Properties predicted by machine learning for possibly hypothetical materials (not simulated directly)

[ML-r2SCAN] largely disordered Zr3Ni on amorphous Al2O3 with 4.5 O/nm² between them (remark: a learned potential made the glass): rigid work of separation = 3.19 J/m²
[ML-r2SCAN] amorphous HfSiO4–Mn3Sr interface (remark: a learned potential made the glass): rigid work of separation = 1.97 J/m²
[ML-r2SCAN] amorphous HfO2–Sn3Hf interface (remark: a learned potential made the glass): rigid work of separation = 1.06 J/m²
[ML-r2SCAN] amorphous Al2O3–largely disordered PtTi interface (remark: a learned potential made the glass): rigid work of separation = 3.52 J/m²